Machine-learning estimates, not calculations

formula	space group	case	method	migration barrier [eV]
CaF2	#225	S–vacancy pair moving on the F sublattice, fluorite-type, q = -2	surrogate r²SCAN	3.04
SiC	F-43m	Sn migration by the vacancy mechanism, 3C, on Si's site, paired with a vacancy of Si, charge -2	ML-predicted r²SCAN	3.7
MgO	Fm-3m	La migration by the vacancy mechanism, rock-salt, on Mg's site, paired with a vacancy of Mg, charge -1	ML-estimated HSE06	2.98
WSe2	#194	migration of the Hf interstitial, bulk 2H, q = 0	ML-predicted r²SCAN	1.72